Rough figures, taken from calculations and perturbed at random

According to approximate HSE06, Y at a site normally held by Al and substitutional N on the O site side by side in α-Al2O3 in R-3c has an energy gain upon N_O(0) + Y_Al(0) → N_O–Y_Al(0) of 0.02 eV. According to approximate HSE06, Zn substituting for Ga beside substitutional Li on the Ga sublattice in wurtzite GaN (remark: the host may rearrange around Li_Ga–Zn_Ga(+1); a lower state of Li_Ga–Zn_Ga(+1) may be missing; the host may rearrange around Li_Ga–Zn_Ga(0)) has a thermodynamic +1/0 level above the valence band of 0.67 eV. According to approximate HSE06, one S atom in place of a host Si atom in the first coordination shell of Sb at a site normally held by Si in diamond cubic Si has a binding energy at E_F = the valence band's top of -0.11 eV. At the approximate HSE06 level, an interstitial H atom and a single Al atom replacing Si side by side in 4H-SiC shows a binding energy (positive if they attract) (between neutral defects) of 3.39 eV. According to approximate r2SCAN, the Ca_Cd-V_Cd pair in the -2 charge state in CdTe in F-43m (zinc-blende) has a migration barrier (in all three dimensions) of 0.99 eV. According to approximate HSE06, C on O's site next to a vacancy of O in monoclinic HfO2 in P21/c has a ε(0/-1) above the valence band maximum of 4.7 eV. According to approximate HSE06, Y on Hf's site next to Y on Zr's site in HfZrO4 in Pc (an ordered alloy) (remark: the host may rearrange around Y_Hf–Y_Zr(+1); the host may rearrange around Y_Hf(+1)) has a binding energy (positive if they attract) (Y_Hf(+1) + Y_Zr(0) → Y_Hf–Y_Zr(+1)) of 0.25 eV. According to approximate r2SCAN, Cl_O–V_O pair, q = +3 in MgO (rock-salt) has a migration barrier (in all three dimensions) of 2.16 eV. At the approximate HSE06 level, Sn replacing a C atom next to the C vacancy in diamond (C) shows a +2/+1 ionization level above the VBM of 0.37 eV. According to approximate HSE06, As on Si's site next to B on Si's site in α-quartz SiO2 (remark: the host may rearrange around As_Si–B_Si(-2)) has a charge-conserving binding energy for As_Si(-1) + B_Si(-1) → As_Si–B_Si(-2) of -0.47 eV. According to approximate HSE06, substitutional Li on the Zn sublattice paired with a missing O atom in wurtzite ZnO (remark: Li_Zn probably holds its hole too weakly here) has a binding energy associated with Li_Zn(-1) + v_O(0) → Li_Zn–v_O(-1) of 0.29 eV. At the approximate r2SCAN level, N(i)^+1 in Ga2O3 (β-phase, unpaired electrons: 2) (remark: If the spin changes on the way, to 0 unpaired electrons, the barrier in r2SCAN could be as low as 1.16 eV, or lower if opposite spins part; If the spin changes on the way, to 0 unpaired electrons, the barrier in HSE06 could be as low as 1.17 eV, or lower if opposite spins part; In r2SCAN, in the smaller cell, this record's own spin lies at only 1.11 eV at the highest saddle of the path with 0 unpaired electrons) shows a migration barrier (along [0 1 0]) of 1.64 eV.